Neural-network predictions for possibly hypothetical materials:

Crystal & Theory & Remark & Schottky barrier height for electrons [eV] \\
\hline
HfSiS–single-layer zirconium disulfide interface & ML-r2SCAN+rVV10 with HSE06 band edges & this method failed a lab check & 0.26 \\
vanadium ditelluride–single-layer platinum diselenide interface & ML-r2SCAN+rVV10 with HSE06 band edges & this method failed a lab check & 0.81 \\